Estimates, from a fitted model

We note that Ag₀.₇₂Ge₀.₂₈ has an ML-estimated stiffness coefficient C44 of 23.5 GPa. The ML-estimated elastic constant C44 of Bi₂Y₂SeO₅ is 33.9 GPa.